# ML estimates for materials that may not exist (not simulated directly)

Within ML-r2SCAN meta-GGA, the (011) surface of BiO(NO3) (Ibca) is found to have a surface formation energy of 0.21 J/m^2.
Within ML-r2SCAN+rVV10, the (001) surface plane of CaLa2Se4 (C2/m, monoclinic) is found to have a surface formation energy of 0.50 J/m^2.